Task: estimate the ML-r2SCAN meta-GGA result for a dilute Cd solute in In (space group I4/mmm).
Answer: impurity solution energy relative to its pure element 0.19 eV

Q: What does ML-r2SCAN meta-GGA give for SrMnGa2Pd6Se (space group #123)?
A: The formation enthalpy is -0.66 eV atom⁻¹.

Q: What does ML-r2SCAN+rVV10 with HSE06 band edges give for BaTiO3(010) [Amm2] on BaTiO3(110) [P4mm]?
A: The valence band lineup (film measured from the substrate) is -0.12 eV.

Task: estimate the ML-r2SCAN+rVV10 result for Ca3InO2 (space group Immm).
Answer: modulus of elasticity in shear 42.3 GPa